ML estimates for materials that may not exist:

- Ca2TiGaO5 (P-62m, no. 189), T/K = 300: ML-r2SCAN+U monoisotopic lattice thermal conductivity 4.5 W/m·K
- SnGe2Si (I-42d, no. 122), T/K = 300: ML-DFT (r2SCAN) monoisotopic lattice thermal conductivity 34 W/m·K
- BiZn2VO6 (P-1, no. 2): ML-DFT (r2SCAN) κL (avg., isotopically pure, 300 K, r2SCAN-BTE) 1.77 W/m·K
- BeAlBS4 (P21, no. 4): ML-DFT (r2SCAN) κL (avg., isotopically pure, 300 K, r2SCAN-BTE) 20.2 W/m·K
- Ga3RhO6 (C2/m, no. 12), temperature: 300: ML-DFT (r2SCAN) κL (avg., isotopically pure, 300 K, r2SCAN-BTE) 24.1 W/m·K
- K2Se2O7 (C2, no. 5), T/K = 300: ML-DFT (r2SCAN) monoisotopic lattice thermal conductivity 0.64 W/m·K
- HgZnSnSe4 (I-4), at 300 K: ML-r2SCAN+rVV10 monoisotopic lattice thermal conductivity 1.83 W/m·K
- Na2FeMoO4 (P2/m, no. 10), T/K = 300: ML-r2SCAN+U monoisotopic lattice thermal conductivity 9.8 W/m·K
- CuTiVO6 (C2/m, no. 12): ML-r2SCAN+D4 κL (avg., isotopically pure, 300 K, r2SCAN-BTE) 5.1 W/m·K
- CaGa2Sb2O7 (R32), at 300 K: ML-DFT (r2SCAN) monoisotopic lattice thermal conductivity 3.5 W/m·K
- NiW2O7 (Cc, no. 9), T/K = 300: ML-r2SCAN+U monoisotopic lattice thermal conductivity 4.2 W/m·K
- ErHP4O12 (P21/c, no. 14): ML-DFT (r2SCAN) κL (avg., isotopically pure, 300 K, r2SCAN-BTE) 1.79 W/m·K